Calculated results with some random noise added

| Crystal | Space group | System | Method | Remark | Result |
|---|---|---|---|---|---|
| α-aluminum oxide | R-3c | defect pair of yttrium replacing aluminum and interstitial oxygen | approximate HSE06 hybrid DFT | - | binding energy (positive = bound) for neutral defects 1 eV |
| HfO2 | Pca21 | La on Hf's site next to Sr on Hf's site | approximate HSE06 hybrid DFT | the host may rearrange around La_Hf–Sr_Hf(0) | binding energy (positive = bound) for (La<sub>Hf</sub>-Sr<sub>Hf</sub>)<sup>0</sup> formed from La<sub>Hf</sub><sup>0</sup> + Sr<sub>Hf</sub><sup>0</sup> -0.05 eV |